ML-r²SCAN+rVV10 with HSE06 band edges gives LaS(100) (Fm-3m) on Cu2CdGeTe4(001) (I-42m) (remark: this method failed a lab check) an n-SBH of 0.16 eV.
ML-r²SCAN+rVV10 with HSE06 band edges gives K(110) (Im-3m) on Al2O3(0001) (R-3c) (remark: this method failed a lab check) an n-SBH of 3.00 eV.
ML-r²SCAN+rVV10 with HSE06 band edges predicts that Ta2Ni(101) (I4/mcm) on CrBr3(0001) (R-3) (remark: this method failed a lab check) has an n-SBH of 0.76 eV.
ML-r²SCAN+rVV10 with HSE06 band edges gives TaP(101) (I41md) on K2Te(110) (Fm-3m), fit 2 (remark: this method failed a lab check) an n-SBH of 0.65 eV.
ML-r²SCAN+rVV10 with HSE06 band edges predicts that Ta2B(101) (I4/mcm) on TlI(010) (Cmcm) (remark: this method failed a lab check) has an n-SBH of 0.57 eV.
ML-r²SCAN+rVV10 with HSE06 band edges gives ZrSiS(001) (P4/nmm) on CaPdF6(01-12) (R-3) (remark: this method failed a lab check) an n-SBH of 0.66 eV.
ML-r²SCAN+rVV10 with HSE06 band edges gives CrB(021) (Cmcm) on Rb2PtCl6(111) (Fm-3m) (remark: this method failed a lab check) an n-SBH of 0.58 eV.
ML-r²SCAN+rVV10 with HSE06 band edges predicts that ZrSiS(001) (P4/nmm) on MgIn2S4(100) (Fd-3m) (remark: this method failed a lab check) has an n-SBH of 0.15 eV.
ML-r²SCAN+rVV10 with HSE06 band edges predicts that V2GaC(0001) (P63/mmc) on BeO2H2(001) (P212121), fit 3 (remark: this method failed a lab check) has an n-SBH of 2.22 eV.
ML-r²SCAN+rVV10 with HSE06 band edges predicts that Al(100) (Fm-3m) on HfZrO4(001) (P21) [ferroelectric hafnia (100)] (remark: this method failed a lab check) has an n-SBH of 1.03 eV.
ML-r²SCAN+rVV10 with HSE06 band edges predicts that P63/mmc Zr2InN(0001) on P-3m1 MgBe2N2(10-11) (remark: this method failed a lab check) has an n-SBH of 2.98 eV.
ML-r²SCAN+rVV10 with HSE06 band edges predicts that Pm-3m Cu3Au(111) on Fd-3m MgIn2S4(100) (remark: this method failed a lab check) has an n-SBH of 0.37 eV.
ML-r²SCAN+rVV10 with HSE06 band edges predicts that Fm-3m Au(110) on Cmc21 K2S3(100), fit 2 (remark: this method failed a lab check) has an n-SBH of 1.09 eV.
ML-r²SCAN+rVV10 with HSE06 band edges predicts that R-3m Y2C(10-14) on P42/mnm ZnSb2O6(100) (remark: this method failed a lab check) has an n-SBH of -0.61 eV.
ML-r²SCAN+rVV10 with HSE06 band edges predicts that Fm-3m YH2(111) on P-3m1 SrMg2Bi2(0001) (remark: this method failed a lab check) has an n-SBH of 0.24 eV.
ML-r²SCAN+rVV10 with HSE06 band edges gives La2BiO2(101) (I4/mmm) on LaRhO3(100) (Pnma) (remark: this method failed a lab check) an n-SBH of 0.84 eV.
ML-r²SCAN+rVV10 with HSE06 band edges predicts that Ni3Si(100) (Pm-3m) on GaSb(100) (F-43m), fit 2 (remark: this method failed a lab check) has an n-SBH of 0.61 eV.
ML-r²SCAN+rVV10 with HSE06 band edges gives Nb(110) (Im-3m) on YNiBi(110) (F-43m) (remark: this method failed a lab check) an n-SBH of 0.11 eV.
ML-r²SCAN+rVV10 with HSE06 band edges gives Pm-3n W(110) on P-3m1 La2O3(0001) (remark: this method failed a lab check) an n-SBH of 1.59 eV.
ML-r²SCAN+rVV10 with HSE06 band edges gives MoN(11-20) (P63mc) on LiNbO3(11-20) (R3c) (remark: this method failed a lab check) an n-SBH of 0.84 eV.
ML-r²SCAN+rVV10 with HSE06 band edges gives I41/amd Zr9S2(101) on Cc Cu2GeS3(010) (remark: this method failed a lab check) an n-SBH of 0.41 eV.
ML-r²SCAN+rVV10 with HSE06 band edges predicts that I41md NbAs(001) on P63/m Si3N4(10-10) (remark: this method failed a lab check) has an n-SBH of 3.40 eV.
ML-r²SCAN+rVV10 with HSE06 band edges predicts that CuSe2(010) (Pnnm) on Ba3SiO5(112) (I4/mcm) (remark: this method failed a lab check) has an n-SBH of 4.52 eV.
ML-r²SCAN+rVV10 with HSE06 band edges gives Pm-3m TbMg(100) on Pm-3m LaAlO3(100), fit 2 (remark: this method failed a lab check; 4f levels left out) an n-SBH of 0.43 eV.